A fitted model's guesses for materials that may not exist (not calculations).

We ran ML-DFT-r2SCAN on Sn6ScTe8 in Fm-3m, cubic and found that its predicted E_gap is 0.0 eV.
When TaHfC2 in R-3m, rhombohedral is calculated with ML-r²SCAN, quasi-harmonic to first order, the mean linear thermal expansion coefficient at room temperature from r2SCAN is 6 ppm/°C.
When TiRhAsSb in I-4m2, tetragonal is calculated with ML-DFT-r2SCAN, the unscreened plasma frequency is 3.6 eV.
When a P-on-S substitution in BaCu2SnS4 (CBTS) in P3121, trigonal is calculated with ML-DFT-HSE06 (remark: further charges may be stable), the acceptor ionization energy (-/0) is 0.7 eV.
When HgMoAs2Se2(01-14) surface in P3m1, trigonal is calculated with ML-r²SCAN+rVV10, the VBM depth below vacuum is 5.1 eV.
We ran ML-DFT-r2SCAN on the amorphous HfO2–MoFe interface (remark: a learned potential made the glass; this method failed a lab check) and found that its effective work function is 4.0 eV.
When a NiSb2 (010)/SrGd2O4 (100) Schottky contact is calculated with ML-r²SCAN+rVV10 with HSE06 band edges (remark: this method failed a lab check; 4f levels left out), the electron injection barrier is 2.9 eV.
We ran ML-DFT-r2SCAN on a neutral missing Cu atom in ScCu2Si2 in I4/mmm, tetragonal (Cu-rich chemical potentials) and found that its ΔEf is 1.1 eV.
When Rb4K2Be2O5 in C2/m, monoclinic is calculated with ML-DFT-HSE06, the electronic contribution to the dielectric constant is 2.6.
We ran ML-r²SCAN+rVV10 with HSE06 band edges on WSSe monolayer (S side down) on a Pd (111) electrode (remark: this method failed a lab check) and found that its electron injection barrier is 0.9 eV.
We ran ML-r²SCAN with hybrid band edges on the interface between amorphous Ti2Y2O7 and GaN (remark: a learned potential made the glass; this method failed a lab check) and found that its electron barrier from the semiconductor into the insulator is 1.1 eV.
We ran ML-r²SCAN+rVV10 on F-43m AlP(111)B on P-3m1 MgAl2C2(0001) (remark: this method failed a lab check) and found that its work of separation W_sep is 1.5 J/m2.
When Nb0.84Hf0.16O2.42 glass is calculated with ML-r²SCAN with HSE06's shift (remark: a learned potential made the glass; this method failed a lab check), the predicted optical band gap Eg from the Tauc plot is 4.2 eV.
We ran ML-DFT-r2SCAN on Sc3Rh4Ga4 in I-43m and found that its bulk modulus B0 is 133 GPa.
When Ba2Li4CaCd3O8 in P21, monoclinic is calculated with ML-DFT-r2SCAN, the predicted E_gap is 2.5 eV.
We ran ML-DFT-r2SCAN on the (112) surface of LiLa2AgO2Se2 in P-4m2 and found that its VBM depth below vacuum is 4.5 eV.